Neural-network predictions for real and hypothetical materials.

Calculations on K on Cd's site in Cd3HgSe4 in P-43m with ML-r²SCAN+rVV10, against HSE06's band edges yield a defect's deepest level, from the nearer band edge of 0.282 eV. Calculations on an interstitial platinum atom (Pt(i)) in zinc-blende ZnTe with ML-r²SCAN+rVV10, against HSE06's band edges yield a defect's deepest level, from the nearer band edge of 0.80 eV.